Predictions of a model fitted to DFT for possibly hypothetical materials.

Compound & Symmetry & Functional & Work function [eV] \\
\hline
(001)-oriented Ag3TeSe2 surface & Imm2 & ML-DFT (r2SCAN) & 5.39 \\